# Approximate values from a learned model for materials that may not exist (not simulated directly)

Within ML-r2SCAN+rVV10, Cs3CdTe3 (P-1) is found to have a bulk modulus of 14 GPa.
A substitutional arsenic impurity at the sulfur site in Na3Bi3US8 (R-3m) (at the chemical potential limit most favorable to the defect) was studied in ML-r2SCAN+rVV10 with HSE06 band edges (remark: further charges may be stable), where its formation energy with Fermi level in mid gap equals 1.1 eV.